Approximate values: calculated results with some random noise added.

The predicted p-type Schottky barrier height for a CoSi2/BAs(001) stack (remark: this method failed a lab check: a barrier's change between two contacts on one III–V crystal; this method failed a lab check: a barrier's change between two nitrides or other such compounds on Si or Ge), using approximate r²SCAN with HSE06 band edges, is -0.32 eV.
The approximate r2SCAN functional places the dopant energy in bulk Al0.25Ga0.75As relative to bulk GaAs for the Mg-for-Al or Mg-for-Ga substitution at the heterointerface of Al0.25Ga0.75As on (001)-oriented GaAs (sheet concentration of 1.56×10¹⁴ atoms/cm²) at about 0.1 eV.
For a system consisting of vacancy-mediated Re diffusion on the Ta sublattice in bcc elemental tantalum, the approximate r2SCAN formation energy ΔEf per vacancy is 3.3 eV.
The table lists the approximate dielectric-dependent hybrid+SOC valence band offset ΔEv (positive if lower in the second layer) for the β-Al0.75In0.5Ga0.75O3/β-Ga2O3 heterojunction on β-Al0.75In0.5Ga0.75O3(001) (remark: this method failed a lab check: barrier for holes) as 0.08 eV.
Entry for largely disordered Tl3Ru on amorphous Al2O3 (remark: a learned potential made the glass): approximate r2SCAN work of separation W_sep without relaxation = 0.38 J/m^2.
With the approximate HSE06 functional, the metastable (+2/+1) double donor level below the conduction band for a V_Te-V_Te pair in cubic zinc telluride (F-43m) (remark: v_Te–v_Te can rearrange into a lower defect) works out to about 0.99 eV.
The approximate r²SCAN+rVV10 with HSE06 band edges functional places the conduction band offset ΔEc (positive if lower in the substrate) for ScAlN2(100) (Pmc2_1) [wurtzite (11-20)] on a CaMg2Bi2(10-11) (P-3m1) substrate at 1.94 eV.
For B on Ga's site next to interstitial F in wurtzite GaN (P63mc) (remark: B_Ga–F_i can rearrange into a lower defect; F_i can rearrange into a lower defect), the Eb (B_Ga× + F_i′ -> (B_Ga-F_i)′, isolated defects minus complex) expected from approximate HSE06 is about -0.1 eV.
The valence band offset ΔEv (positive if lower in the top layer) obtained with approximate r²SCAN+rVV10 with HSE06 band edges for 1L-LaOI/1L-BiOCl (remark: this method failed a lab check: barrier for holes) is -0.95 eV.
For an Al_Sc-F_O pair in cubic scandium sesquioxide, the approximate r2SCAN ΔE relative to the closest pair (lowest found, q = +1, d = 3.87 Å) is about 0.15 eV.
We report the approximate r2SCAN Em (3D) for vacancy-mediated N diffusion on the O sublattice in bixbyite yttrium sesquioxide (q=-1) (remark: At the highest saddle the closed shell isn't the lowest electronic state) as 2.43 eV.
